Estimates, from a fitted model

ML-estimated Debye temperature [K]
CaPd2Pb (Fm-3m, No. 225) 183
MnSi2 729
CaErGa 243
HfNb3 (Pm-3n, No. 223) 207
NbNi2Ti 279
SiRhHf 341
YbTlAu4 146
Y8V7S22 344
CeFe4Ge12 (Im-3, No. 204) 380
Fe1.23CrCo0.77Ga 418
SrAu3Ge3 203
BaP3Pd 297
BaAlSn3 211
Gd3V7Ag2 253
Na0.25Ca0.75Cu3Ru4O12 520
CePd2Sb2 200
AgIn2As3 217
TaBiTe2 139
CaCrNiAs2 265
Dy0.94Y0.06 181
CoBr (F-43m) 167
TbCo4P2 442
Yb0.4Eu0.6Bi2 (Cmcm, No. 63) 137
Mo2YC 383
BaCa5O6 526
RbAlSi2O6 496
SiSnTe3 149
Mn2As0.94Si0.06 302
HfMg2Si2 410
V2Pd13Rh4Au6 255
Nb0.8CoP0.85As0.15 479
SrBe13 941